These calculated values have been blurred a little, so none is exact

At the approximate HSE06 level, a complex of an O-on-N antisite defect and an interstitial H atom in sinoite (Si2N2O) (remark: the host may rearrange around O_N–H_i(-2)) shows a complex binding energy (energy released on pairing) for O_N⁻¹ + H_i⁻¹ ⇌ (O_N–H_i)⁻² of 0.06 eV. According to approximate HSE06, a complex of Hf incorporated on the Si sublattice and P incorporated on the Si sublattice in alpha-quartz SiO2 [P3221] has a complex binding energy (energy released on pairing) for EF at midgap of 0.43 eV. At the approximate r2SCAN level, N_i diffusion in monoclinic HfO2 [P21/c] (charge state -3) (remark: The r2SCAN search in 96 sites also met a path whose top is at only about 1.3 eV) shows a migration barrier within the (1 0 0) plane of 2.48 eV. At the approximate r2SCAN level, vacancy-mediated Zn diffusion on the Al sublattice in AlN (charge state -4) (remark: The guest and the vacancy have formal charges of one sign, so they may repel, and be kept together only by the definition) shows a migration barrier within the (0 0 1) plane of 2.22 eV. At the approximate HSE06 level, a complex of Hf incorporated on the Si sublattice and a Si vacancy in beta-Si3N4 (remark: Hf_Si–v_Si(0) can rearrange into a lower defect; the host may rearrange around Hf_Si–v_Si(0); Hf_Si–v_Si can rearrange into a lower defect; v_Si can rearrange into a lower defect) shows a complex binding energy (energy released on pairing) for EF at the VBM of 1.58 eV. At the approximate HSE06 level, La on Hf's site next to Mg on Hf's site in HfZrO4 [Pc] (an ordered alloy) shows a trap depth Ec − Et (-3/-1) of 3.67 eV. At the approximate HSE06 level, a complex of Si incorporated on the Y sublattice and the O self-interstitial in bixbyite Y2O3 shows a complex binding energy (energy released on pairing) for Si_Y⁻¹ + O_i⁻² ⇌ (Si_Y–O_i)⁻³ of -0.41 eV. According to approximate HSE06, In on Ga's site next to Li on Ga's site in β-Ga2O3 [C2/m] has a trap level Et − Ev (-2/-1) of 1.65 eV. At the approximate HSE06 level, a complex of N incorporated on the O sublattice and a Zn vacancy in ZnO (remark: N_O–v_Zn can rearrange into a lower defect) shows a trap depth Ec − Et (-2/+1) of 0.44 eV. At the approximate r2SCAN level, interstitial vanadium diffusion in corundum Al2O3 [R-3c] (charge state +2, unpaired electrons: 3) shows a migration energy along [0 0 1] of 4.06 eV. At the approximate HSE06 level, a complex of Al incorporated on the Ge sublattice and N incorporated on the O sublattice in quartz-type GeO2 shows a trap level Et − Ev (-1/0) of 3.04 eV. According to approximate HSE06, a complex of Al incorporated on the Zr sublattice and Cl incorporated on the O sublattice in monoclinic ZrO2 has a trap level Et − Ev (-1/0) of 5.04 eV.